Estimated by a model fitted to DFT

ML-estimated r2SCAN+rVV10 predicts that half-Heusler YPtSb(110)/orthorhombic Ag3PS4(100) has a work of interfacial separation of 1.4 J m-2. ML-estimated r2SCAN+rVV10 gives Chevrel-phase Mo3Te4(10-11)/sillenite-type Bi12SiO20(100) (remark: this method failed a lab check: work of separation) a work of interfacial separation of 0.6 J m-2. ML-estimated r2SCAN+rVV10 gives Al(111) on B2O3(01−11) (trigonal boria structure) (remark: this method failed a lab check: a work of adhesion's change between two substrates) a work of separation (WoS) of 0.3 J m-2. ML-estimated r2SCAN+rVV10 predicts that orthorhombic TiSi(001)/orthorhombic BaZnOS(110) (remark: this method failed a lab check: work of separation) has a work of interfacial separation of 2.3 J m-2.